# Properties predicted by machine learning for known or invented materials

AgSr2Ta3O10 (P4/mmm); ML-r2SCAN; shear modulus 55 GPa